Machine-learning estimates, not calculations

## Ti(10-11)/Nb5Te4(110) junction
surrogate r2SCAN+rVV10 results
W_sep: 2.34 J m-2

## P63/mmc Pt2B(0001) on P-3m1 Ho2O2Se(0001)
surrogate r2SCAN+rVV10 results
remark: this method failed a lab check: work of separation
W_sep: 1.22 J m-2

## DyH2(110)/AlN(11-20) junction
surrogate r2SCAN+rVV10 results
remark: this method failed a lab check: work of separation
W_sep: 1.54 J m-2

## NbAu2(11-20)/TaNi3(010) junction
surrogate r2SCAN+rVV10 results
W_sep: 4.25 J m-2

## ZrSi2(001) (C49 type) covered by TiAl(101)
surrogate r2SCAN+rVV10 results
remark: this method has passed no lab check, and failed one on pairs that react
W_sep: 3.13 J m-2

## Ni3P(101)/PrH2(110) junction
surrogate r2SCAN+rVV10 results
W_sep: 2.41 J m-2

## ZrB12(111)/Xe(111) junction
surrogate r2SCAN+rVV10 results
remark: this method failed a lab check: work of separation
W_sep: 0.28 J m-2

## Pm-3n Nb3Sn(100) on Pm-3n V3Ge(100)
surrogate r2SCAN+rVV10 results
W_sep: 3.96 J m-2

## Ba3SnO(100)/RuSe2(100) junction
surrogate r2SCAN+rVV10 results
remark: this method failed a lab check: work of separation
W_sep: 1.58 J m-2

## SrRuO3(100)/Pd(111) junction
surrogate r2SCAN+rVV10 results
W_sep: 2.34 J m-2

## MnPt(001)/Ta2B(001) junction
surrogate r2SCAN+rVV10 results
W_sep: 4.86 J m-2

## I4/mcm Mo5Ge3(110) on Fm-3m ZrC(100)
surrogate r2SCAN+rVV10 results
W_sep: 3.22 J m-2

## Fm-3m YB12(110) on F-43m CdTe(110)
surrogate r2SCAN+rVV10 results
remark: this method failed a lab check: work of separation
W_sep: 1.15 J m-2

## P42/mnm CrO2(100) on P-3m1 Tm2O2S(01-11)
surrogate r2SCAN+rVV10 results
remark: this method failed a lab check: work of separation
W_sep: 1.15 J m-2

## Nb5Si3(110)/TiRu(110) junction
surrogate r2SCAN+rVV10 results
W_sep: 4.16 J m-2

## Ta2Ni(101)/SiO2(001) (P41212) junction
surrogate r2SCAN+rVV10 results
remark: this method failed a lab check: work of separation
W_sep: 2.92 J m-2

## IrO2(110)/RbAlF4(001) junction
surrogate r2SCAN+rVV10 results
remark: this method failed a lab check: work of separation
W_sep: 0.2 J m-2

## ScNi2(111)/CuAl2(110) junction
surrogate r2SCAN+rVV10 results
W_sep: 4.35 J m-2

## CuGaS2(110)/CsBr(110) junction
surrogate r2SCAN+rVV10 results
W_sep: 0.35 J m-2

## Ni2Si(101) (Co2Si type) covered by Mg(0001)
surrogate r2SCAN+rVV10 results
remark: this method has passed no lab check, and failed one on pairs that react
W_sep: 2.52 J m-2

## InSbS3(001)/Ca2Si(001) junction
surrogate r2SCAN+rVV10 results
W_sep: 1.61 J m-2

## PdCu3(110)/V2GaC(0001) junction
surrogate r2SCAN+rVV10 results
W_sep: 4.33 J m-2

## hexagonal C(0001)/TlI(010) junction
surrogate r2SCAN+rVV10 results
remark: this method failed a lab check: work of separation
W_sep: 0.29 J m-2

## SrNbO3(101)/BaMoO4(001) junction
surrogate r2SCAN+rVV10 results
remark: this method failed a lab check: work of separation
W_sep: 1.83 J m-2